Surrogate-model predictions

## zinc-blende ZnSe, Sn on the Zn site paired with a Zn vacancy with charge -2
ML-estimated r2SCAN results
migration energy: 1.57 eV

## wurtzite GaN, oxygen atom occupying a nitrogen site paired with a tellurium atom occupying a nitrogen site
ML-predicted HSE06 results
binding energy for all-neutral constituents: -0.11 eV

## Cu2O, diffusing Zr interstitials in the +2 charge state, cuprite
surrogate r2SCAN results
long-range migration barrier: 0.82 eV

## bixbyite Sc2O3, nearest-neighbor pair of substitutional Ni on the Sc sublattice and substitutional Mg on the Sc sublattice
estimated HSE06 results
energy lowering upon pairing, Mg_Sc(-1) + Ni_Sc(-3) → Mg_Sc–Ni_Sc(-4): -0.48 eV